Surrogate-model predictions

[ML-HSE06] monoclinic HfO2 (space group P21/c), Co at an interstitial site and Si at a site normally held by Hf on neighbouring sites: binding energy (positive if they attract) (Si_Hf(-2) + Co_i(-1) → Si_Hf–Co_i(-3)) = 0.85 eV